# Approximate values from a learned model for materials that may not exist (not simulated directly)

[ML-HSE06 hybrid DFT] In2PbO5 [Cmcm]: electronic permittivity = 4.25
[ML-r2SCAN meta-GGA] SrY6Al2Ag2O16 [P1], (011) slab, from the bulk band edges: ionization energy = 5.76 eV
[ML-HSE06 + spin-orbit coupling] Al0.875Ga0.125Sb/In0.25Al0.75As0.1875Sb0.8125 on GaSb(001) (remark: this method failed a lab check): electron barrier from the first layer into the second = 0.00 eV
[ML-r²SCAN+rVV10 with HSE06 band edges] hexagonal WN(10-10) contact to tetragonal ZrO2(101) (remark: this method failed a lab check): electron barrier = 1.90 eV
[ML-r²SCAN+rVV10 with HSE06 band edges] Mg2Cd3TeS4 [I-4m2], Li on Cd's site, in the growth that favours it most (remark: further charges may be stable): formation energy with Fermi level in mid gap = 0.09 eV
[ML-r2SCAN meta-GGA] BaHf2ZnC2N6 [P-1] (remark: without LO-TO splitting): highest zone-center phonon frequency = 2089 cm-1
[ML-r²SCAN+rVV10] amorphous B73Si27 oxide (remark: a learned potential made the glass): density = 2.05 g/cm³
[ML-r2SCAN meta-GGA] Sr3Cu2Ga4 [C2/m], (111) slab: work function = 3.02 eV